ML-r²SCAN with HSE06 band edges predicts that S on Al's site in CuAlSeS in Cc (remark: further charges may be stable) has an E(0/-) - E_VBM of 0.9 eV.
ML-r²SCAN+rVV10 gives the Sn2Tl2K(105) surface in I4/mmm a vacuum work function of 3.5 eV.
ML-r²SCAN+rVV10 with HSE06 band edges gives the fcc gold(111)/hexagonal indium nitride (10-10) interface, fit 2 (remark: this method failed a lab check) an n-type barrier height of -0.4 eV.
ML-r²SCAN+rVV10 with HSE06 band edges gives rhodium(001) on magnesium titanate (0001) an n-type barrier height of 2.0 eV.
ML-DFT (r2SCAN) gives Ga2Ru2NaC in P4/mmm a predicted band gap Eg of 0.0 eV.
ML-r²SCAN+rVV10 gives the (201) surface of Zr2NiIn in P4/mmm a vacuum work function of 4.0 eV.
ML-DFT (r2SCAN) predicts that PtAg2CaF8 in P2/m has a shear modulus G of 15 GPa.
ML-DFT (r2SCAN) gives Sn3Co2Fe3 in I-42d a shear modulus G of 47 GPa.
ML-DFT (r2SCAN) predicts that one copper and one potassium atom with their lattice sites swapped in CuKCO3 in C2/m (charge: 0) has a ΔE for site exchange of a nearby atom pair of 2.4 eV.
an ML model of a learned potential gives a-Ga0.38Sb0.13Te0.26Se0.23 a ρ of 5.1 g/cc.
ML-r²SCAN+rVV10 predicts that iridium(001) on TiSi-terminated pentatitanium trisilicide (0001) (remark: this method failed a lab check) has a reversible work per unit area to separate the interface into two free surfaces of 5.6 J m⁻².
an ML model of a dielectric-dependent hybrid + SOC gives Ca0.5Pb0.5SnO3/Sr0.5Ca0.5Zr0.25Sn0.75O3 on KTa0.75Nb0.25O3(001) (remark: this method failed a lab check) a conduction band offset (second layer relative to the first layer) of 0.8 eV.
ML-DFT (r2SCAN) predicts that IrSb in P4/nmm has a bulk resistivity at room temperature of 36 uOhm cm.
ML-DFT (r2SCAN) predicts that ScY2CSb in P4/mmm has a bulk resistivity at room temperature of 41 uOhm cm.
ML-DFT (r2SCAN) predicts that Hg2SiSe4 in I-4 has a κL (avg., isotopically pure, 300 K, r2SCAN-BTE) of 1.0 W/m·K.
ML-r²SCAN+rVV10 with HSE06 band edges predicts that tungsten(110) on lanthanum indate (100) has an n-type barrier height of 0.8 eV.